Rough figures, taken from calculations and perturbed at random

1. m-hafnium oxide, Y(Hf)–V(O) pair: approximate HSE06 trap level E_t − E_v (+/0) 4.2 eV